Estimated by a model fitted to DFT

Crystal, Theory, Remark, Work per unit area to separate the interface into two free surfaces [J m⁻²]
Pd3Sn(110)/Rh(111) junction, ML-predicted r²SCAN+rVV10, -, 3.4
TiSi(210)/V3B4(001) junction, ML-predicted r²SCAN+rVV10, -, 3.9
LuPd(111)/PrMg(111) junction, ML-predicted r²SCAN+rVV10, -, 2.2
P-3m1 Mg3Sb2(0001) on I4/mmm Ca4As2O(101), ML-predicted r²SCAN+rVV10, -, 1.3
PtSi(101)/NiB(111) junction, ML-predicted r²SCAN+rVV10, -, 2.5
Pm-3m Ti3InN(110) on P4/mbm Ta3B2(100), ML-predicted r²SCAN+rVV10, -, 4.6
Ti2GaN(0001)/Nb3Sn(111) junction, ML-predicted r²SCAN+rVV10, -, 3.9
P4/mmm CuAu(110) on Fd-3m C(110), ML-predicted r²SCAN+rVV10, this method failed a lab check: work of separation, 2.7
Pnma Sb2S3(100) on C2/m BaBiO3(111), ML-predicted r²SCAN+rVV10, -, 0.6
Zn3Mo2O9(101)/SrSiO3(10-1) junction, ML-predicted r²SCAN+rVV10, -, 0.8
P-3m1 CaZn2P2(0001) on R-3m KNdS2(0001), ML-predicted r²SCAN+rVV10, -, 0.4
Na2O(110)/SrS(100) junction, ML-predicted r²SCAN+rVV10, -, 0.5
Fm-3m Rh2P(111) on P42/mnm CrO2(101), ML-predicted r²SCAN+rVV10, -, 1.8
R-3m Bi2Te2S(0001) on I4/mmm La2O2Te(102), ML-predicted r²SCAN+rVV10, -, 0.4
Rb2O(111)/CaAgP(10-10) junction, ML-predicted r²SCAN+rVV10, -, 1.1
MgO(100)/Ag2SO4(001) junction, ML-predicted r²SCAN+rVV10, -, 0.8